Machine-learning estimates, not calculations

We ran surrogate r²SCAN+rVV10 on PtSb(10-10) grown on Na2S(111) (remark: this method failed a lab check: work of separation) and found that its separation work is 0.4 J m-2.
When V(100) grown on LaOCl(001) is calculated with surrogate r²SCAN+rVV10 (remark: this method failed a lab check: work of separation), the separation work is 0.6 J m-2.
We ran surrogate r²SCAN+rVV10 on R-3m LiPb(01-12) on Pm-3m TaIr3(111) and found that its separation work is 2.5 J m-2.
When Ti(0001) grown on LuRh2(110) is calculated with surrogate r²SCAN+rVV10, the separation work is 5.1 J m-2.